Estimates for ideal, clean interfaces

Calculations on the delafossite PtCoO2(01-12)/bcc sodium(110) interface with ML-predicted r2SCAN+rVV10 yield a W_sep of 1.59 J m-2.

With ML-predicted r2SCAN+rVV10, we obtain for the cubic zirconium carbide (100)/oP10-CrB4(001) interface a W_sep of 3.04 J m-2.